compound; symmetry; theory; strongest infrared line's intensity [km/mol]
orthorhombic NiFe₂SiO₆; No. 61; ML-r²SCAN+U and HSE06; 1077
tetragonal Mn₃Tm₂O₅Cl₂; No. 139; ML-DFT (r2SCAN); 2756
monoclinic Tm₃WO₆(BO₃); No. 5; ML-DFT (r2SCAN); 1744
Al2Si2Se7; C2/c; ML-DFT (r2SCAN); 796
tetragonal Rb₂ZnCl₄; No. 139; ML-r²SCAN+rVV10 and r²SCAN; 297
tetragonal Cs₂CoF₄; No. 139; ML-r²SCAN+U and HSE06; 500
KNaV2Se6; C2/c; ML-DFT (r2SCAN); 524
Gd2(HPO3)3; P63/m; ML-DFT (r2SCAN); 3055
triclinic SrCoSi₂O₆; No. 1; ML-r²SCAN+U and HSE06; 1030
orthorhombic Sr₄SbNSe; No. 63; ML-r²SCAN+rVV10 and r²SCAN; 1307
WMnSeS3; P-6m2; ML-r²SCAN+rVV10 and r²SCAN; 63
MgCd3Te4; P-43m; ML-r²SCAN+rVV10 and r²SCAN; 597
orthorhombic Cd₃Se₂S; No. 71; ML-DFT (r2SCAN); 548
cubic Y₃La₅O₁₂; No. 230; ML-DFT (r2SCAN); 4141
hexagonal K₆ZnTe₄; No. 186; ML-r²SCAN+rVV10 and r²SCAN; 309
Rb3TaF8; P63mc; ML-DFT (r2SCAN); 812